Estimated by a model fitted to DFT

Compound & Symmetry & System & Functional & Remark & Result \\
\hline
monoclinic HfO2 & - & nearest-neighbour configuration of C occupying one O site and a single Cr interstitial & ML-estimated HSE06 & - & reaction energy gain for C_O(-2) + Cr_i(0) → C_O–Cr_i(-2) 0.9 eV \\
4H-SiC & - & extra, interstitial manganese atom beside a hydrogen atom at an interstitial site & estimated HSE06 & - & equilibrium binding energy at the valence band's top -0.38 eV \\
zinc-blende GaAs & F-43m & F_As-Se_As pair & ML-estimated HSE06 & - & pair binding energy at total charge +1 0.48 eV \\
monoclinic ZrO2 & - & La in place of one Zr atom beside an As atom occupying a Zr site & ML-estimated HSE06 & - & complex binding energy, As_Zr(-1) + La_Zr(-1) → As_Zr–La_Zr(-2) 0.16 eV \\
wurtzite GaN & - & Na_Ga-Y_Ga complex & estimated HSE06 & shallow levels aren't counted & transition level below conduction band (0/-1) 2.51 eV \\
α-Al2O3 & - & Ca_Al-Se_O complex & estimated HSE06 & - & complex binding energy for total charge +3 2.31 eV \\
alpha-quartz SiO2 & P3221 & Ca_Si-Cu_i complex & ML-predicted HSE06 & shallow levels aren't counted & transition level above valence band (+1/0) 2.42 eV \\
wurtzite AlN & - & complex of a Ti atom occupying an Al site and an O atom at an interstitial site & estimated HSE06 & - & binding energy for all-neutral constituents 1.2 eV \\
silicon & - & Be substituting for Si directly beside the Li_i defect & estimated HSE06 & - & binding energy of the neutral pair 2.13 eV \\
HfZrO4 & Pc & Ca on Hf's site next to interstitial F, an ordered alloy & ML-estimated HSE06 & shallow levels aren't counted & energy of the -1/-3 transition above the valence band top 1.8 eV \\
diamond & - & interstitial O, q = -2 & surrogate r2SCAN & - & activation energy for migration 4.19 eV \\